(10-2) CoLi2GeS4 surface (Pc, monoclinic), from the bulk band edges
functional: ML-r²SCAN
electron affinity (EA): 4.11 eV

Sr3Ge2B6O16 (P-1)
functional: ML-r²SCAN
electronic zero-frequency reflectivity R(0): 0.0668

BeSnAsP (I212121)
functional: ML-r²SCAN+rVV10
predicted hydrostatic deformation potential of the gap (dE_g/dlnV): 2.19 eV

Sn2CrZnO6 (R3, rhombohedral)
functional: ML-r²SCAN+U
Poisson's ratio σ: 0.332

ZnNbSi2 (P4/nmm, tetragonal)
functional: ML-r²SCAN
interband contribution to ε2 at 2 eV: 23.4

V10Ge6B (P-31m, trigonal)
functional: ML-r²SCAN
Debye temperature θD: 579 K

Bi4Ta2O11 (P-1), Sn on Bi's site, in the growth that favours it most
functional: ML-r²SCAN with HSE06 band edges
remark: further charges may be stable
energy of formation for net charge -1 with the electron chemical potential at the VBM: 3.54 eV

RhNbSrP2 (I-4m2, tetragonal)
functional: ML-r²SCAN
cohesive energy of the solid: 5.12 eV atom⁻¹

(02-1) Pb2Gd2SeO5 surface (P-1, triclinic)
functional: ML-r²SCAN
filled surface-state level above Ev: 0.264 eV

Co2Nd2SiAs (Immm, orthorhombic)
functional: ML-r²SCAN
single-crystal elastic constant C33: 142 GPa

U8Na16Ba16S35O5 (P-1, triclinic), absolute temperature 300 K
functional: ML-r²SCAN
heat-capacity-weighted anharmonic linewidth-to-frequency ratio in percent: 4.09

Sc3La7 (C2/m, monoclinic)
functional: ML-r²SCAN
interband contribution to ε2 at 0.75 eV: 69